Predictions of a model fitted to DFT for materials that may not exist.

With ML-r2SCAN+rVV10 shifted to the HSE06 gap, we obtain for ordered Hg0.5Zn0.5I2 (space group P-4m2, tetragonal) a Δn (long-wavelength limit) of 0.0250.